These notes report only estimates from a machine-learned model of what the named methods would give, not calculations or measurements. Some random noise has been added.

Applied to a single Si atom replacing Ge in the interfacial region of Nb (bcc)/Ge(111) (remark: an idealized interface), ML-r2SCAN gives the segregation energy per atom (most stable interface position minus a position inside the semiconductor) as about -0.2 eV.
Note on a pair of adjacent defects in bulk 2H-WS2 comprising Cu substituting for W and an interstitial Pd atom: association energy (energy released on pairing, with all species neutral) with ML-HSE06 is about 1.85 eV.
The entry for the V_Si defect next to O occupying one Ge site in SiGe, ordered as zinc blende (the real alloy is random) records the ML-HSE06 neutral complex binding energy as about 2.4 eV.
For a system consisting of the first-neighbour pair formed by P substituting for As and Ti at a site normally held by B in BAs (remark: all defects neutral), the ML-HSE06 pair binding energy is about 0.4 eV.
